Approximate values from a learned model for materials that may not exist (not first-principles results):

an ML model of a dielectric-dependent hybrid + spin-orbit coupling gives the β-(Al$_{x}$Ga$_{1-x}$)$_{2}$O$_{3}$ (x = 0.625)/β-Al$_{x}$In$_{1-x}$GaO$_{3}$ (x = 0.5) interface, coherently strained to ($\bar{2}$01)-oriented β-Al$_{1.5}$In$_{0.5}$O$_{3}$ (remark: this method failed a lab check) a barrier height for electrons going from the first layer to the second layer of -0.89 eV.
ML-r2SCAN with HSE06 band edges predicts that V$_{\mathrm{La}}$ in monoclinic La$_{2}$ScRhO$_{6}$ [P2$_{1}$/c] (in the growth that favours it most) (remark: further charges may be stable) has a defect formation enthalpy with the Fermi energy at midgap of 0.38 eV.
ML-r2SCAN+rVV10, quasi-harmonic to first order gives rhombohedral Ag$_{2}$Sc$_{3}$AsTe$_{4}$ [R$\bar{3}$m] a direction-averaged linear expansion coefficient α$_{L}$(300 K) computed with the r2SCAN functional of 17.9 ×10⁻⁶ K⁻¹.
ML-r2SCAN meta-GGA predicts that monoclinic CdBeS$_{2}$ [Cm] (remark: without LO-TO splitting) has a highest Γ-point phonon frequency of 543 cm-1.
ML-r2SCAN meta-GGA predicts that orthorhombic Sn$_{4}$Pt$_{3}$Au$_{3}$ [Cmmm] has an estimated energy band gap of 0.00 eV.
ML-r2SCAN meta-GGA predicts that tetragonal TiGe$_{2}$Bi$_{3}$Pt$_{14}$ [P4/mmm] has an estimated energy band gap of 0.00 eV.
ML-r2SCAN meta-GGA predicts that a V$_{3}$Rh contact on Cd$_{2}$SeTe(110) has a specific interfacial energy of 1.24 J/m^2.
ML-r2SCAN+rVV10 gives the orthorhombic MoP$_{2}$(111)/rhombohedral RbLaO$_{2}$(10$\bar{1}$1) interface (remark: this method failed a lab check) a work per unit area to separate the interface into two free surfaces of 0.91 J/m^2.
ML-r2SCAN+rVV10 gives the chalcopyrite CaGeN$_{2}$(101)/trigonal Sc$_{2}$C(0001) interface (remark: this method failed a lab check) a work per unit area to separate the interface into two free surfaces of 2.62 J/m^2.
ML-r2SCAN+rVV10 with HSE06 band edges gives a CsCl-type HoHg(110)/rhombohedral LaAlO$_{3}$(11$\bar{2}$0) stack (remark: this method failed a lab check; 4f levels left out) an n-type Schottky barrier height of 0.77 eV.
ML-DFT (PBEsol) gives the (010) surface of Nb2CoAg4Sn [Cmcm] an E$_{vac}$ − E$_{F}$ of 4.38 eV.
ML-r2SCAN meta-GGA predicts that the (100) surface of BaCaZr2O6 [I4mm] has an ionization energy of 5.73 eV.
ML-r2SCAN+rVV10 with HSE06 band edges predicts that a hexagonal Mg(10$\bar{1}$0)/monoclinic AlNbO$_{4}$(110) stack (remark: this method failed a lab check) has an n-type Schottky barrier height of 0.46 eV.
an ML model of a dielectric-dependent hybrid + spin-orbit coupling predicts that the BaHf$_{x}$Sn$_{1-x}$O$_{3}$ (x = 0.25)/BaSnO$_{3}$ interface, coherently strained to (001)-oriented LaInO$_{3}$ (remark: this method failed a lab check) has a barrier height for electrons going from the first layer to the second layer of -1.51 eV.
ML-r2SCAN+U gives trigonal RaGeF$_{6}$ [P$\bar{3}$1c] (remark: without LO-TO splitting) a highest Γ-point phonon frequency of 639 cm-1.
ML-r2SCAN meta-GGA predicts that monoclinic Rb$_{2}$CaCeO$_{4}$ [P2/m] has an enthalpy of formation of -2.75 eV/atom.
ML-r2SCAN meta-GGA gives a (210)-oriented orthorhombic Bi$_{2}$Sb$_{2}$SiO$_{8}$ surface [Pcca] a surface energy σ of 0.47 J/m^2.
ML-r2SCAN meta-GGA predicts that rhombohedral MgNiPt$_{3}$O$_{8}$ [R$\bar{3}$m] has an incompressibility of 103 GPa.
ML-r2SCAN meta-GGA gives YSc2ZrN4 [P2/m] an estimated energy band gap of 0.00 eV.
ML-r2SCAN+rVV10 gives 1L-WSSe (Se side down) on a TaN(100) electrode an ideal work of separation (unrelaxed) of 1.01 J/m^2.
ML-r2SCAN+rVV10 with HSE06 band edges predicts that a cubic LaAlO$_{3}$(110)/orthorhombic PbZrO$_{3}$(001) junction has a barrier height for holes going from the film to the substrate of -1.02 eV.
ML-r2SCAN meta-GGA predicts that a (10$\bar{1}$2)-oriented trigonal aluminium metaphosphate surface [P$\bar{3}$c1] (from the bulk band edges) has an ionization energy of 9.23 eV.
ML-r2SCAN meta-GGA predicts that orthorhombic BaCu$_{2}$SiS$_{4}$ [I222] has an electron effective mass of 0.45 m0.
ML-r2SCAN meta-GGA predicts that amorphous zinc-selenium-sulfur (34 at.% Zn, 35 at.% Se and 31 at.% S) (remark: a learned potential made the glass) has a static dielectric constant of 10.6.
ML-HSE06 hybrid DFT predicts that triclinic Mn$_{3}$Fe$_{2}$Te(PO$_{4}$)$_{6}$ [P1] has an estimated energy band gap of 1.34 eV.
ML-r2SCAN+rVV10 with HSE06 band edges gives a tetragonal NbP(103)/trigonal ZrS$_{2}$(0001) stack (remark: this method failed a lab check) an n-type Schottky barrier height of 0.30 eV.
ML-r2SCAN+rVV10 with HSE06 band edges predicts that RuAl(110) on PbO(001) (litharge type) has an n-type Schottky barrier height of 0.66 eV.
ML-r2SCAN meta-GGA predicts that a (101)-oriented tetragonal LaFe$_{9}$Al$_{4}$ surface [I4/mcm] has an E$_{vac}$ − E$_{F}$ of 3.71 eV.
ML-r2SCAN meta-GGA gives orthorhombic Sr$_{2}$PtY$_{3}$ [Fmmm] an elastic shear modulus of 16.0 GPa.
ML-r2SCAN meta-GGA gives orthorhombic BaSrMgP$_{2}$ [Cmc2$_{1}$] an average LTC at 300 K excluding isotope scattering, from r2SCAN Boltzmann transport calculations of 2.62 W/(m·K).
ML-r2SCAN+rVV10 predicts that 2L-SnBi$_{2}$S$_{4}$ (remark: this method failed a lab check) has an energy per unit area required to separate the layers of 0.280 J/m^2.
ML-r2SCAN with HSE06 band edges gives Mn$_{\mathrm{Al}}$ in rhombohedral AuAlSiO$_{4}$ [R3c] (in the growth that favours it most) (remark: further charges may be stable) a defect formation enthalpy with the Fermi energy at midgap of 0.78 eV.